A fitted model's guesses for known or invented materials (not first-principles results)

ML-r2SCAN predicts that triclinic CdZnSi<sub>2</sub>O<sub>6</sub> (P-1) has an α<sub>V</sub>/3 at 300 K of 7.7 10⁻⁶/K.
ML-r2SCAN predicts that trigonal NpAcRb<sub>2</sub>Se<sub>4</sub> (P3) has an α<sub>V</sub>/3 at 300 K of 15.5 10⁻⁶/K.
ML-r2SCAN, quasi-harmonic to first order predicts that orthorhombic Sn<sub>18</sub>Ni<sub>3</sub>Th<sub>4</sub>Y<sub>2</sub> (Cmmm) has a direction-averaged linear expansion coefficient α<sub>L</sub>(300 K) computed with the r2SCAN functional of 13.4 10⁻⁶/K.
ML-r2SCAN, quasi-harmonic to first order predicts that trigonal TiTlKF<sub>6</sub> (P312) has a direction-averaged linear expansion coefficient α<sub>L</sub>(300 K) computed with the r2SCAN functional of 24.9 10⁻⁶/K.
ML-r2SCAN, quasi-harmonic to first order gives orthorhombic Ga<sub>6</sub>BeCaO<sub>11</sub> (Pccn) a direction-averaged linear expansion coefficient α<sub>L</sub>(300 K) computed with the r2SCAN functional of 7.8 10⁻⁶/K.
ML-r2SCAN, quasi-harmonic to first order predicts that orthorhombic Pd<sub>6</sub>Bi<sub>3</sub>Co<sub>5</sub>Y (Pnma) has a direction-averaged linear expansion coefficient α<sub>L</sub>(300 K) computed with the r2SCAN functional of 15.6 10⁻⁶/K.
ML-r2SCAN, quasi-harmonic to first order predicts that CaCoCu2Si2Pt5 (P4mm) has a direction-averaged linear expansion coefficient α<sub>L</sub>(300 K) computed with the r2SCAN functional of 10.8 10⁻⁶/K.
ML-r2SCAN predicts that ScAl7As6 (P21/c) has an α<sub>V</sub>/3 at 300 K of 8.7 10⁻⁶/K.
ML-r2SCAN+U predicts that Sr2CeC7O18 (P2/c) has an α<sub>V</sub>/3 at 300 K of 11.9 10⁻⁶/K.
ML-r2SCAN+rVV10, quasi-harmonic to first order gives hexagonal Sn<sub>4</sub>In<sub>6</sub>Cd<sub>6</sub>Te<sub>9</sub>O<sub>12</sub> (P6<sub>3</sub>) a direction-averaged linear expansion coefficient α<sub>L</sub>(300 K) computed with the r2SCAN functional of 6.2 10⁻⁶/K.
ML-r2SCAN+rVV10, quasi-harmonic to first order predicts that Ca5Al2Bi6 (Pbam) has a direction-averaged linear expansion coefficient α<sub>L</sub>(300 K) computed with the r2SCAN functional of 15.9 10⁻⁶/K.
ML-r2SCAN gives Zn2CdIn4Ga2O12 (R3m) an α<sub>V</sub>/3 at 300 K of 6.0 10⁻⁶/K.
ML-r2SCAN+U gives monoclinic PrSr<sub>2</sub>SbO<sub>6</sub> (P2<sub>1</sub>/c) an α<sub>V</sub>/3 at 300 K of 8.0 10⁻⁶/K.
ML-r2SCAN gives Ca2Y2HfCO2N2 (R3m) an α<sub>V</sub>/3 at 300 K of 9.0 10⁻⁶/K.
ML-r2SCAN+rVV10, quasi-harmonic to first order predicts that tetragonal InTaSc<sub>4</sub>Se<sub>5</sub> (P4/n) has a direction-averaged linear expansion coefficient α<sub>L</sub>(300 K) computed with the r2SCAN functional of 13.7 10⁻⁶/K.
ML-r2SCAN+rVV10 predicts that Nb15Se4S8 (I4/m) has an α<sub>V</sub>/3 at 300 K of 9.2 10⁻⁶/K.
ML-r2SCAN, quasi-harmonic to first order predicts that Ca3YZn4 (P4/mmm) has a direction-averaged linear expansion coefficient α<sub>L</sub>(300 K) computed with the r2SCAN functional of 17.8 10⁻⁶/K.
ML-r2SCAN, quasi-harmonic to first order gives Ni3GaCuP5 (Immm) a direction-averaged linear expansion coefficient α<sub>L</sub>(300 K) computed with the r2SCAN functional of 10.8 10⁻⁶/K.
ML-r2SCAN+rVV10, quasi-harmonic to first order gives AgBi3S5 (C2/m) a direction-averaged linear expansion coefficient α<sub>L</sub>(300 K) computed with the r2SCAN functional of 15.2 10⁻⁶/K.
ML-r2SCAN, quasi-harmonic to first order predicts that orthorhombic Ca<sub>2</sub>Tm<sub>6</sub>As<sub>4</sub>IrPt<sub>3</sub> (Cmcm) has a direction-averaged linear expansion coefficient α<sub>L</sub>(300 K) computed with the r2SCAN functional of 11.3 10⁻⁶/K.
ML-r2SCAN+rVV10, quasi-harmonic to first order gives cubic Ga<sub>2</sub>Sn (Pa-3) a direction-averaged linear expansion coefficient α<sub>L</sub>(300 K) computed with the r2SCAN functional of 16.0 10⁻⁶/K.
ML-r2SCAN predicts that monoclinic Pt<sub>3</sub>BiSi<sub>4</sub> (P2<sub>1</sub>/m) has an α<sub>V</sub>/3 at 300 K of 9.1 10⁻⁶/K.
ML-r2SCAN, quasi-harmonic to first order predicts that monoclinic Ti<sub>3</sub>Zr<sub>5</sub> (Cm) has a direction-averaged linear expansion coefficient α<sub>L</sub>(300 K) computed with the r2SCAN functional of 7.7 10⁻⁶/K.
ML-r2SCAN predicts that triclinic ZnCO<sub>3</sub>·5H<sub>2</sub>O (P-1) has an α<sub>V</sub>/3 at 300 K of 17.0 10⁻⁶/K.
ML-r2SCAN gives tetragonal Hf<sub>15</sub>SiO<sub>32</sub> (P-4m2) an α<sub>V</sub>/3 at 300 K of 8.8 10⁻⁶/K.
ML-r2SCAN gives orthorhombic BeLa<sub>2</sub>O<sub>4</sub> (Pnma) an α<sub>V</sub>/3 at 300 K of 9.4 10⁻⁶/K.
ML-r2SCAN, quasi-harmonic to first order gives Sr3LaWN5 (P1, triclinic) a direction-averaged linear expansion coefficient α<sub>L</sub>(300 K) computed with the r2SCAN functional of 9.2 10⁻⁶/K.
ML-r2SCAN gives cubic CoPd<sub>3</sub> (Pm-3n) an α<sub>V</sub>/3 at 300 K of 13.0 10⁻⁶/K.
ML-r2SCAN gives monoclinic MgSiO<sub>3</sub> (magnesium metasilicate) (C2/c) an α<sub>V</sub>/3 at 300 K of 9.3 10⁻⁶/K.
ML-r2SCAN gives Y3ScO6 (R-3) an α<sub>V</sub>/3 at 300 K of 6.4 10⁻⁶/K.
ML-r2SCAN, quasi-harmonic to first order predicts that trigonal InTi<sub>2</sub>N (P-3m1) has a direction-averaged linear expansion coefficient α<sub>L</sub>(300 K) computed with the r2SCAN functional of 9.3 10⁻⁶/K.
ML-r2SCAN gives CaRh2Sn2 (I4/mmm) an α<sub>V</sub>/3 at 300 K of 11.4 10⁻⁶/K.